Estimated by a model fitted to DFT

| compound | system | method | energy released by the reaction Be_Ge(-2) + Zn_Ge(-2) → Be_Ge–Zn_Ge(-4) [eV] |
|---|---|---|---|
| rutile GeO2 | nearest-neighbor pair of a Zn_Ge substitution and Be replacing a Ge atom | estimated HSE06 | -1.44 |